Estimates, from a fitted model

compound | ML-estimated mean atomic volume [Å³]
Li$_{3}$BiP$_{2}$O$_{8}$ [P2$_{1}$/m, No. 11] 11.63
BiRu$_{2}$ICl$_{4}$O$_{3}$ 21.7
Ce0.1CuNd1.9O4 13.34
AgBi2TeIO8 15.24
BaLi2Nb2O7 12.20
LiCe2MoO6 12.37
Ba$_{2}$Ge$_{2}$H$_{8}$C$_{2}$N$_{2}$O$_{7}$ 11.68
Cu$_{2}$Se$_{2}$Br$_{2}$O$_{5}$ [P$\bar{4}$, No. 81] 17.41
AlSeI3O2 30.3
BaFe$_{3}$Si$_{2}$HO$_{9}$ 11.85
CeRh0.98Pd0.02In5 23.3
Sr$_{2}$CoO$_{2}$Fe$_{0.4}$Al$_{1.6}$Mo$_{2}$ 16.69
ZnVH4NO4 10.12
Ga$_{2}$MnOF$_{6}$ 11.93
ScPdIn 19.22
YMo6Se8 20.3
WPb2O6 14.21
Mg$_{3}$SiS$_{5}$ 19.70
Ba$_{5}$Nd$_{8}$Co$_{4}$O$_{21}$ 15.01
Zn$_{2}$InSbS$_{5}$ 22.5
P$_{7}$H$_{4}$N$_{3}$OTl 16.05
Cs$_{2}$Si$_{3}$HgSe$_{8}$ 30.6
Nb$_{6}$H$_{4}$Br$_{5}$Mo$_{2}$S$_{4}$ 17.65
CsTbGeS$_{4}$ [P2$_{1}$2$_{1}$2$_{1}$, No. 19] 27.4